Machine-learning estimates, not calculations

Q: What does surrogate r2SCAN give for interstitial Ge atoms [0] in GaN (wurtzite)?
A: The energy barrier for diffusion (excluding formation) is 1.2 eV.